Machine-learning estimates, not calculations

Crystal	Functional	Remark	Ideal work of separation (W_sep) [J/m^2]
Cu₂GeTe₃ (121) [Imm2] grown on TiAl (101) [P4/mmm]	ML-r²SCAN+rVV10	-	2
LaTe (100) [Fm3̄m] grown on Ni₃S₂ (101̄1) [R32]	ML-r²SCAN+rVV10	-	1.63
P63/mmc Ta4AlC3(0001) on I-42d AgAlS2(103)	ML-r²SCAN+rVV10	this method failed a lab check: work of separation	2.46
K (111) [Im3̄m] grown on LuNbO₄ (221̄) [C2/c]	ML-r²SCAN+rVV10	this method failed a lab check: work of separation	0.66